ML estimates for possibly hypothetical materials:

1. CaPd₃Ag₂ (P6₃/mcm): ML-DFT-r2SCAN cohesive energy 3.7 eV/atom
2. Na4K2SbAs (P-6m2): ML-r2SCAN+rVV10 shifted to the HSE06 gap refractive index at 589 nm 3.2
3. Mg₂InTaN₄ (Pmn2₁): ML-DFT-HSE06 electronic polarisability 15 Å³ per formula unit
4. Ca₆Cu₅ (Immm): ML-DFT-r2SCAN rms Fermi velocity 4.6 ×10⁵ m/s
5. Sr₂GdCl₇ (P2₁/c): ML-r2SCAN+rVV10 and HSE06 refractive index 1.8
6. ordered MgSe₀.₆S₀.₄ (Cmc2₁): ML-r2SCAN+rVV10 elastic constant (C12) 42 GPa
7. Pt₄Zn₂Ga (Immm): ML-DFT-r2SCAN resistivity times mean free path 13 ×10⁻¹⁶ Ω m²
8. SrAgBiS3 (P21/m): ML-r2SCAN+rVV10 transverse sound speed 2.1 km/s